Neural-network predictions (not simulated directly).

When Sb39Sc7Ga5Te35S14 glass is calculated with ML-HSE06 hybrid DFT (remark: a learned potential made the glass), the estimated gap without tail states is 1.5 eV.